Within ML-r2SCAN, the (010) O11 Pd4 Sr4 surface (P1) is found to have an ionization energy of 3.94 eV.

the (101) As2 Ca1 O4 surface (P21/c) was studied in ML-r2SCAN, where its ionization energy equals 5.90 eV.

the (0001) Mo1 O12 Y6 surface (R-3) was studied in ML-r2SCAN, where its ionization energy equals 6.14 eV.

Within ML-r2SCAN, the (211) As5 Cd5 Li3 Na2 surface (F-43m) is found to have an ionization energy of 3.87 eV.

Within ML-r²SCAN+rVV10, the (110) Al2 Se5 Zn2 surface (Cmc21) is found to have an ionization energy of 6.17 eV.

Within ML-r2SCAN, the (001) Li1 Na3 O7 P2 surface (C2221) is found to have an ionization energy of 6.03 eV.

Within ML-r2SCAN, the (001) facet of FeF3 (iron trifluoride) (Pnma) is found to have an ionization energy of 9.19 eV.

Within ML-r2SCAN, the (10-11) Ba1 Mg2 N2 surface (P-3m1) is found to have an ionization energy of 2.46 eV.

the (10-2) Al1 Ca1 Li1 N2 surface (P21/c) was studied in ML-r2SCAN, where its ionization energy equals 3.27 eV.

the (010) Al1 Bi1 Cd1 Te1 surface (Pca21) was studied in ML-r2SCAN, where its ionization energy equals 4.86 eV.

Within ML-r²SCAN+U, the (11-2) Cs1 O8 Pd1 S2 surface (P21) is found to have an ionization energy of 7.54 eV.

the (101) N4 O1 V1 Y3 surface (I4/mcm) was studied in ML-r2SCAN, where its ionization energy equals 4.69 eV.

the (001) Ca1 Hf1 S3 surface (Pnma) was studied in ML-r²SCAN+rVV10, where its ionization energy equals 6.39 eV.

Within ML-r²SCAN+U+rVV10, the (0001) Ga2 Mn2 S5 surface (P-3m1) is found to have an ionization energy of 4.87 eV.

the (20-1) O4 Sc1 V1 Zn1 surface (C2/m) was studied in ML-r²SCAN+U+rVV10, where its ionization energy equals 4.01 eV.

the (111) Mo7 Ru1 Se16 surface (P1) was studied in ML-r²SCAN+rVV10, where its ionization energy equals 5.11 eV.